Predictions of a model fitted to DFT for real and hypothetical materials (not calculations).

- intermetallic Sc2CoGa6 [P6/mmm, hexagonal]: ML-DFT (r2SCAN) imaginary dielectric function ε2 (interband only) at 1.5 eV 29.1
- Ca2MgSi2 [C2/m]: ML-DFT (r2SCAN) imaginary dielectric function ε2 (interband only) at 1.5 eV 11.6
- La3Sc2Zn6Cu10Pd3 [P4/nmm, tetragonal]: ML-DFT (r2SCAN) imaginary dielectric function ε2 (interband only) at 1.5 eV 19.7
- Sc3BaAu2 [P4/mmm]: ML-DFT (r2SCAN) imaginary dielectric function ε2 (interband only) at 1.5 eV 14.7
- intermetallic Nb3AuMg2 [P4/mmm, tetragonal]: ML-DFT (r2SCAN) imaginary dielectric function ε2 (interband only) at 1.5 eV 26.0
- yttrium palladium arsenide (Y2Pd4As3) [I-4m2, tetragonal]: ML-DFT (r2SCAN) imaginary dielectric function ε2 (interband only) at 1.5 eV 21.0
- intermetallic Ba2PdZn2 [C2/m, monoclinic]: ML-DFT (r2SCAN) imaginary dielectric function ε2 (interband only) at 1.5 eV 18.3
- strontium magnesium gallium germanide (Sr2MgGa3Ge4) [P-4m2, tetragonal]: ML-DFT (r2SCAN) imaginary dielectric function ε2 (interband only) at 1.5 eV 13.7